Note: every value here is a machine-learned estimate of the named method's result; none was calculated or measured. Some random noise has been added.

For reference, the estimated r²SCAN bulk-to-interface transfer energy (dopant energy at the best interface site minus that in the semiconductor) for magnesium on a host lattice site sitting between the Mg film and the Si (110) surface (remark: an idealized interface) is -1.9 eV.
For the As–Mn complex (As_Zn–Mn_i) in ZnO (zinc oxide), the estimated HSE pairing energy (neutral pair from neutral constituents, isolated defects minus complex) is about 3.0 eV.
At the estimated r2SCAN+rVV10 level, the relaxed work of separation (cost per unit area of detaching the film, with the impurity on the more favourable face) for the La (111)/B-terminated ZrB2 (0001) (aluminium diboride structure) interface with 7.7 atoms of chlorine per square nanometre (remark: this method has passed no lab check, and failed one on pairs that react) is 3.6 J m⁻².
The estimated HSE number for the complex binding energy (energy cost of separating the pair) for neutral defects of F substituting for Ge paired with Sn substituting for Ge (F_Ge–Sn_Ge) in zincblende SiGe (an ordered alloy) is about 1.0 eV.
System: interstitial oxygen at the interface that Si (110) forms with YC2 (remark: an idealized interface); functional: estimated r²SCAN; segregation energy (minimum dopant energy over interface sites minus its energy within the semiconductor): -0.1 eV.
The table lists the estimated r²SCAN work of separation after relaxation for CuAu (101) bonded to TiSi2 (010) (C49 structure) with hydrogen impurities at 8.8e14 cm⁻² in between (remark: not checked against measurements) as 1.25 J m⁻².
In the estimated r²SCAN description of aluminum occupying one Si site placed at the Hf2Ga-on-SiGe (100) interface (remark: an idealized interface), the interface segregation energy is -0.7 eV.
For a system consisting of interstitial vanadium at the interface of Ni3Ge on Si (100) (remark: an idealized interface), the estimated r²SCAN solute segregation energy (energy with the dopant at its preferred interface site less that with it in the semiconductor) is -1.6 eV.
